At the ML-r2SCAN+rVV10 with HSE06 band edges level, a vacant selenium site (VSe) in InSe (R3m) (in the growth that favours it most) (remark: further charges may be stable) shows a formation energy with Fermi level in mid gap of 1.3 eV.
At the ML-r2SCAN+rVV10 level, Au2GeSiP2(1 0 -2) surface (P1) shows a surface energy of 1.1 J/m².
At the ML-r2SCAN meta-GGA level, La2YAlO6 (R-3) (temperature: 300) shows a mean lattice thermal conductivity with one isotope of each element at 300 K by the Boltzmann equation in r2SCAN of 2.3 W/(m K).
At the ML-r2SCAN+U level, Ni8TeH21F2 (Pmmn) shows a predicted band gap of 0.0 eV.
According to ML-r2SCAN meta-GGA, amorphous Sb62Sn21Ga11Zn6 oxide (remark: a learned potential made the glass) has a static dielectric constant of 14.
According to ML-r2SCAN+rVV10, La9Fe2Sb2Te10(0 0 1) surface (Pmm2) has a work function of 4.0 eV.
According to ML-r2SCAN meta-GGA, Al3Zn3Ni8Pt3 (I-43m) has a formation energy of -0.4 eV per atom.
According to ML-r2SCAN meta-GGA, RbNa2Si17(1 0 0) surface (Fd-3m) has a work function of 3.6 eV.
According to ML-r2SCAN meta-GGA, Ni18Ge7Si2 (Pmmm) has a predicted band gap of 0.0 eV.
At the ML-r2SCAN+rVV10 level, FrCs2Mg2F7 (C2/m) shows a static dielectric constant of 7.
At the ML-HSE06 hybrid DFT level, substitutional aluminum on the magnesium site (AlMg) in Ba2MgGa2P4 (C2/m) (remark: further charges may be stable) shows a transition level above valence band (+1/0) of 0.9 eV.
At the ML-r2SCAN+U and HSE06 level, MnSb2O4 (P42/mbc) shows a static dielectric constant of 10.
According to ML-r2SCAN+rVV10, amorphous Si44B32Ti24 oxide (remark: a learned potential made the glass) has a Young's modulus of 51 GPa.
At the ML-r2SCAN with HSE06 band edges level, the TiAl2/GaAs(110) contact (remark: this method failed a lab check) shows an electron barrier of 0.4 eV.
At the ML-HSE06, on the structure from r2SCAN+U level, SnV3O9 (Pnma) shows an electronic permittivity of 3.8.
According to ML-r2SCAN+rVV10, Sn2SiO6 (P2_1/c) has a bulk modulus of 210 GPa.
According to ML-r2SCAN meta-GGA, Eu4V2O11 (P21/c) has a mean electron effective mass of 38 electron masses.
According to ML-r2SCAN meta-GGA, the TaCr2/AlN(10-10) contact has an interface energy of 2.8 J/m².
At the ML-GGA-PBEsol level, HfNdGe(1 1 1) surface (P4/nmm) shows a work function of 3.7 eV.
At the ML-HSE06 hybrid DFT level, substitutional iron on the tellurium site (FeTe) in La2MgZnTe5 (Cmc2_1) (remark: further charges may be stable) shows a transition level above valence band (+1/0) of 0.6 eV.
At the ML-r2SCAN+rVV10 with HSE06 band edges level, Au(111) in contact with Hf-terminated SrHfO3(010) shows an electron barrier of 3.3 eV.
According to ML-HSE06 + spin-orbit coupling, the junction between Cd0.75Zn0.25Se and Al0.9375In0.0625As on a (110) AlP0.375Sb0.625 substrate (remark: this method failed a lab check) has an electron barrier from the first layer into the second of 0.8 eV.
At the ML-r2SCAN meta-GGA level, CaCdI4Cl2(2 0 -1) surface (C2/m) shows a surface energy of 0.1 J/m².
According to ML-r2SCAN meta-GGA, Cr2NiPt (Pmma) has a shear modulus of 97 GPa.